compound, space group, theory, result
Ti2ZrSr3O9, P-3m1, ML-r2SCAN shifted to the HSE06 gap, Δn(589 nm) 0.0033
Fm-3m NbN(100) on Ibam SiSe2(010), -, ML-r2SCAN+rVV10, d_min (film–substrate) 2.77 Å